crystal & symmetry & case & theory & result \\
\hline
Y3B5SiO14 & P3 & - & ML-r2SCAN & hole eff. mass 8.1 m_0 \\
SrGa2P2 & P2_1/c & - & ML-r2SCAN+rVV10 & hole eff. mass 0.74 m_0 \\
C2H6SeSCl2 & P2_1 & - & ML-r2SCAN+rVV10 & hole eff. mass 4.7 m_0 \\
Sr2La5SbO11 & Fd-3m & - & ML-r2SCAN+rVV10, without spin-orbit coupling, averaged at 300 K, over all directions & average hole effective mass 3.8 m_0 \\
RbNa3Cd4F12 & Im-3 & - & ML-r2SCAN & hole eff. mass 1.60 m_0 \\
Ba2PdH4 & Pnma & - & ML-r2SCAN & hole eff. mass 1.39 m_0 \\
InS & I4/mcm & carriers: holes & ML-HSE06 with spin-orbit coupling where it matters, averaged at 300 K, over all directions & ⟨mh*⟩ (HSE06) 0.36 m_0 \\
CaCoTe2O8 & P1 & - & ML-r2SCAN+U & hole eff. mass 11.6 m_0 \\
RbNaTlBi & R3m & - & ML-r2SCAN+rVV10 & hole eff. mass 0.56 m_0 \\
TaBr4F & I-4 & - & ML-r2SCAN+rVV10 & hole eff. mass 4.5 m_0 \\
RbAuSe2 & P2 & - & ML-r2SCAN, averaged at 300 K, over all directions & average hole effective mass 1.41 m_0 \\
AgGaO(TeO4) & C2/c & - & ML-r2SCAN & hole eff. mass 5.4 m_0 \\
Ca3FeNb2O9 & P-1 & - & ML-r2SCAN+U & hole eff. mass 17.2 m_0 \\
Ba2NbPb2SeI11 & P3m1 & - & ML-r2SCAN+rVV10 & hole eff. mass 2.24 m_0 \\
LaV3O9 & P63/m & - & ML-r2SCAN & hole eff. mass 7.9 m_0 \\
InPbAsO6 & P-31c & - & ML-r2SCAN+rVV10, averaged at 300 K & average hole effective mass 4.9 m_0 \\
C4H5O3F3 & P-1 & - & ML-r2SCAN+rVV10 & hole eff. mass 10.8 m_0 \\
Li3CuS2 & Ibam & - & ML-r2SCAN & hole eff. mass 0.97 m_0 \\
MgGa6GeP8 & I-42m & - & ML-HSE06 with spin-orbit coupling where it matters, averaged at 300 K, over all directions & ⟨mh*⟩ (HSE06) 0.54 m_0 \\
Sc2Te3O12 & C2/c & - & ML-r2SCAN & hole eff. mass 4.8 m_0 \\
La2In8SnGeS16 & R3m & - & ML-HSE06 with spin–orbit coupling & hole eff. mass 2.21 m_0 \\
TiNb2O7 & P2_1/c & - & ML-r2SCAN+U & hole eff. mass 5.3 m_0 \\
Al2GaSi3BN8 & P-1 & - & ML-r2SCAN & hole eff. mass 2.02 m_0 \\
Ca3Y2Ag2Pb9S16 & P2_1/c & - & ML-r2SCAN+rVV10 & hole eff. mass 0.46 m_0 \\
Cs3KPd2Sb2 & Pm & - & ML-r2SCAN+rVV10 & hole eff. mass 2.08 m_0 \\
ZnGeSiO5 & C2/c & - & ML-r2SCAN & hole eff. mass 3.03 m_0 \\
Ca2OSe & Pnma & - & ML-r2SCAN+rVV10 & hole eff. mass 0.96 m_0 \\
K2CeSnSe4 & P2/m & - & ML-r2SCAN+rVV10 & hole eff. mass 1.32 m_0 \\
Y3GaS6 & R3 & - & ML-HSE06 with spin-orbit coupling where it matters, averaged at 300 K, over all directions & ⟨mh*⟩ (HSE06) 1.13 m_0 \\
Cs3Mg2PdF9 & P-3m1 & - & ML-r2SCAN+U & hole eff. mass 13.3 m_0 \\
Ba3SbN & P6_3/mmc & - & ML-r2SCAN & hole eff. mass 0.35 m_0 \\
C3H5NO3 & P2_1/c & - & ML-r2SCAN+rVV10, averaged at 300 K & average hole effective mass 6.9 m_0 \\